ML estimates for materials that may not exist (not first-principles results):

ML-r²SCAN with HSE06 band edges run on Si(100) covered by EuSi2, with Au segregation (remark: this method failed a lab check) finished: n-type Schottky barrier = 0.53 eV
ML-r²SCAN with HSE06 band edges run on CdS(0001) covered by YGe (remark: this method failed a lab check) finished: n-type Schottky barrier = -0.36 eV
ML-r²SCAN with HSE06 band edges run on diamond(100) covered by WSi2 (remark: this method failed a lab check) finished: n-type Schottky barrier = 4.49 eV
ML-r²SCAN with HSE06 band edges run on O-terminated diamond(110) covered by GdSi (remark: this method failed a lab check; 4f levels left out) finished: n-type Schottky barrier = 2.43 eV
ML-r²SCAN with HSE06 band edges run on BeTe(001) covered by CaAu5 (remark: this method failed a lab check) finished: n-type Schottky barrier = 1.60 eV
ML-r²SCAN with HSE06 band edges run on F-terminated diamond(100) covered by CuAl2 (remark: this method failed a lab check) finished: n-type Schottky barrier = 1.11 eV
ML-r²SCAN with HSE06 band edges run on ZnSe(001) covered by RuSb (remark: this method failed a lab check) finished: n-type Schottky barrier = 1.43 eV
ML-r²SCAN with HSE06 band edges run on InAlAs2(001) covered by BaSi6 (remark: this method failed a lab check) finished: n-type Schottky barrier = 0.39 eV
ML-r²SCAN with HSE06 band edges run on GaP(100) covered by LaSe (remark: this method failed a lab check) finished: n-type Schottky barrier = 1.21 eV
ML-r²SCAN with HSE06 band edges run on LaIr5 on AlGaN2(0001) (remark: this method failed a lab check) finished: n-type Schottky barrier = 1.62 eV
ML-r²SCAN with HSE06 band edges run on Si(110) covered by Fe3Si (remark: this method failed a lab check) finished: n-type Schottky barrier = 0.43 eV
ML-r²SCAN with HSE06 band edges run on WIr on AlGaSb2(001) (remark: this method failed a lab check) finished: n-type Schottky barrier = 0.55 eV
ML-r²SCAN with HSE06 band edges run on AlGaN2(10-10) covered by MoIr3 (remark: this method failed a lab check) finished: n-type Schottky barrier = 2.13 eV
ML-r²SCAN with HSE06 band edges run on InP(110) covered by TiRu (remark: this method failed a lab check) finished: n-type Schottky barrier = 0.30 eV
ML-r²SCAN with HSE06 band edges run on LaPt2 on H-terminated diamond(111) (remark: this method failed a lab check) finished: n-type Schottky barrier = 3.56 eV
ML-r²SCAN with HSE06 band edges run on β-Ga2O3(100) covered by LaZn (remark: this method failed a lab check) finished: n-type Schottky barrier = 0.04 eV